Approximate values from a learned model.

[ML-r2SCAN+U] Cu2GeO4 (C2/m), 300 K: heat capacity weighted anharmonic linewidth percent of frequency = 1.81
[ML-r2SCAN+U] TiInFeBTe3O3 (P-1), at 300 K: heat capacity weighted anharmonic linewidth percent of frequency = 2.90
[ML-r2SCAN meta-GGA] Bi3Sc2Li20Cs3O22 (P42/mnm), 300 K: heat capacity weighted anharmonic linewidth percent of frequency = 3.48
[ML-r2SCAN+U] PdMnO4 (P321), 300 K: heat capacity weighted anharmonic linewidth percent of frequency = 0.50